Q: What does ML-r²SCAN give for Ta–Si–Te glass (27 at.% Ta, 38 at.% Si and 35 at.% Te) (remark: a learned potential made the glass)?
A: The static dielectric constant is 18.0.

Task: estimate the ML model of a learned potential result for amorphous Sb18Ge28Ga54.
Answer: mass density 5.06 g/cc